{"formula": "orthorhombic Ca₂CdWO₆", "sg": "Imm2", "case": "W on the Cd site", "xc": "ML-r²SCAN with HSE06 band edges", "remark": "further charges may be stable", "transition level above valence band (+1/0) [eV]": 3.92}
{"formula": "monoclinic HfSnO₄", "sg": "Cm", "case": "Hf-site Nb", "xc": "ML-HSE", "remark": "further charges may be stable", "transition level above valence band (+1/0) [eV]": 3.31}
{"formula": "orthorhombic BaTi₄O₉", "sg": "Pmmn", "case": "interstitial H atom", "xc": "ML-r²SCAN with HSE06 band edges", "remark": "further charges may be stable", "transition level above valence band (+1/0) [eV]": 3.85}
{"formula": "monoclinic Na₃Tm₂InSe₆", "sg": "C2/m", "case": "In-site Lu", "xc": "ML-HSE", "remark": "further charges may be stable; 4f levels left out", "transition level above valence band (+1/0) [eV]": 0.01}
{"formula": "orthorhombic MgHfO₃", "sg": "Pnma", "case": "Hf interstitial", "xc": "ML-HSE", "remark": "further charges may be stable", "transition level above valence band (+1/0) [eV]": 5.65}
{"formula": "Sr3Sb6Si4O26", "sg": "P-62m", "case": "Sb on Si's site", "xc": "ML-DD-RSH-CAM", "remark": "further charges may be stable", "transition level above valence band (+1/0) [eV]": 5.50}
{"formula": "orthorhombic Si", "sg": "Cmcm", "case": "N substitutional", "xc": "ML-HSE", "remark": "further charges may be stable", "transition level above valence band (+1/0) [eV]": 0.31}
{"formula": "Ge(TeO3)2", "sg": "Pa-3", "case": "O vacancy", "xc": "ML-HSE", "remark": "further charges may be stable", "transition level above valence band (+1/0) [eV]": 2.52}